Rough figures, taken from calculations and perturbed at random

With approximate HSE06, we obtain for Be on Ga's site next to Cd on Ga's site in wurtzite GaN (P63mc) a neutral binding energy of 0.28 eV.

Calculations on Sn at a site normally held by Hf and W substituting for Hf on neighbouring sites in monoclinic HfO2 with approximate HSE06 yield a complex binding energy, Sn_Hf(-2) + W_Hf(-1) → Sn_Hf–W_Hf(-3) of -0.39 eV.